Surrogate-model predictions

film of Ge₄As₂Te₇(0001) (R-3m) on RuGe(100) (P2₁3)
functional: surrogate r2SCAN+rVV10
work of separation: 1.17 J/m²

Pnma TiSi(110) on I-43d Bi4Ge3O12(110)
functional: surrogate r2SCAN+rVV10
remark: this method failed a lab check: work of separation
work of separation: 1.86 J/m²

film of phosphorus(010) (Cmce) on NdRhO₃(100) (Pnma)
functional: surrogate r2SCAN+rVV10
work of separation: 0.97 J/m²

film of chromium(110) (Im-3m) on ruthenium diantimonide (010) (Pnnm)
functional: surrogate r2SCAN+rVV10
remark: this method failed a lab check: work of separation
work of separation: 2.57 J/m²

Pm-3m TaIr3(111) on Fm-3m Cu(111)
functional: surrogate r2SCAN+rVV10
work of separation: 4.01 J/m²

film of iron(110) (Im-3m) on zirconium nitride (100) (Fm-3m)
functional: surrogate r2SCAN+rVV10
work of separation: 2.67 J/m²

film of BiTi₈O₇(010) (Cmmm) on VTc(100) (Pm-3m)
functional: surrogate r2SCAN+rVV10
work of separation: 3.66 J/m²

film of vanadium(110) (Im-3m) on dititanium nitride (110) (P4₂/mnm)
functional: surrogate r2SCAN+rVV10
work of separation: 3.9 J/m²

film of niobium arsenide (001) (I4₁md) on lutetium stannate (110) (Fd-3m)
functional: surrogate r2SCAN+rVV10
remark: this method failed a lab check: work of separation
work of separation: 2.12 J/m²

film of pentatungsten trisilicide (110) (I4/mcm) on sodium bifluoride (01-12) (R-3m)
functional: surrogate r2SCAN+rVV10
remark: this method failed a lab check: work of separation
work of separation: 0.96 J/m²

film of LaRh₂(110) (Fd-3m) on silicon(110) (Fd-3m)
functional: surrogate r2SCAN+rVV10
remark: this method failed a lab check: work of separation
work of separation: 3.72 J/m²

film of LaMg₂(111) (Fd-3m) on molybdenum ditelluride (0001) (P6₃/mmc)
functional: surrogate r2SCAN+rVV10
remark: this method failed a lab check: work of separation
work of separation: 1.14 J/m²

film of cadmium(0001) (P6₃/mmc) on BaMoO₃(111) (Pm-3m)
functional: surrogate r2SCAN+rVV10
work of separation: 1.62 J/m²

film of zinc thiogallate (100) (I-4) on CaZnF₄(001) (I4₁/a)
functional: surrogate r2SCAN+rVV10
work of separation: 0.38 J/m²

Fm-3m Al(111) on C2/m Ni3Sn4(001)
functional: surrogate r2SCAN+rVV10
work of separation: 1.87 J/m²

film of Ta₃Al₂C(110) (P4₁32) on strontium yttrium oxide (001) (Pnma)
functional: surrogate r2SCAN+rVV10
remark: this method failed a lab check: work of separation
work of separation: 2.02 J/m²